Estimated by a model fitted to DFT

cubic HfRu(110) covered by hexagonal NiSb(10-11) was studied in estimated r2SCAN+rVV10, where its work of separation equals 3.12 J/m².
P6/mmm LaCu2(0001) on Pa-3 PdAs2(111) was studied in estimated r2SCAN+rVV10, where its work of separation equals 3.13 J/m².